Compound	Space group	Case	Method	Valence band maximum below the vacuum level [eV]
PaTe₂I₂ (101̄) surface	P2₁	from the bulk band edges	ML-r²SCAN+rVV10	5.30
C₁₈H₁₀F₄ (11̄1) surface	P1̄	from the bulk band edges	ML-HSE06	6.54
FeKSiO₄ (001) surface	P2₁	from the bulk band edges	ML-r²SCAN+U	5.91
YPS4	P-1	(010) surface, from the bulk band edges	ML-r²SCAN+rVV10	6.72